Surrogate-model predictions for known or invented materials (not calculations).

Task: estimate the ML-r2SCAN+rVV10 with HSE06 band edges result for cubic LaS(100) on top of hexagonal AlN(0001)A, fit 2 (remark: this method failed a lab check).
Answer: Schottky barrier to the conduction band 2.02 eV

Q: What does ML-r2SCAN+rVV10 with HSE06 band edges give for orthorhombic YSi(111) on top of tetragonal Cu2ZnSiTe4(001) (remark: this method failed a lab check)?
A: The Schottky barrier to the conduction band is 0.35 eV.

Task: estimate the ML-r2SCAN+rVV10 with HSE06 band edges result for cubic ZrB12(111) on top of orthorhombic ThSe2(001) (remark: this method failed a lab check).
Answer: Schottky barrier to the conduction band 0.27 eV

Q: What does ML-r2SCAN+rVV10 with HSE06 band edges give for hexagonal Sm(0001) on top of orthorhombic MgGeN2(100) (remark: this method failed a lab check; 4f levels left out)?
A: The Schottky barrier to the conduction band is 1.62 eV.

Q: What does ML-r2SCAN+rVV10 with HSE06 band edges give for cubic YPt3(100) on top of cubic Ar(100) (remark: this method failed a lab check)?
A: The Schottky barrier to the conduction band is 3.60 eV.

Task: estimate the ML-r2SCAN+rVV10 with HSE06 band edges result for Fd-3m ScNi2(110) on R-3c NdAlO3(10-14) (remark: this method failed a lab check; 4f levels left out).
Answer: Schottky barrier to the conduction band 1.60 eV

Q: What does ML-r2SCAN+rVV10 with HSE06 band edges give for P63mc MoN(11-20) on R-3m Sb2Te3(0001) (remark: this method failed a lab check)?
A: The Schottky barrier to the conduction band is -0.29 eV.

Q: What does ML-r2SCAN+rVV10 with HSE06 band edges give for α-Pt2Si(101) on top of trigonal La2O2S(0001) (remark: this method failed a lab check)?
A: The Schottky barrier to the conduction band is 1.99 eV.

Q: What does ML-r2SCAN+rVV10 with HSE06 band edges give for hexagonal Mg(0001) on top of wurtzite-derived Zn2PN3(100) (remark: this method failed a lab check)?
A: The Schottky barrier to the conduction band is 1.98 eV.

Q: What does ML-r2SCAN+rVV10 with HSE06 band edges give for hexagonal LaGa2(10-11) on top of X1-La2SiO5(010) (remark: this method failed a lab check)?
A: The Schottky barrier to the conduction band is 1.94 eV.

Q: What does ML-r2SCAN+rVV10 with HSE06 band edges give for fcc Ag(110) on top of tetragonal ZnGeAs2(101), fit 2 (remark: this method failed a lab check)?
A: The Schottky barrier to the conduction band is 0.74 eV.

Q: What does ML-r2SCAN+rVV10 with HSE06 band edges give for CsCl-type TbZn(100) on top of cubic SiGe(110) (remark: this method failed a lab check; 4f levels left out)?
A: The Schottky barrier to the conduction band is 0.67 eV.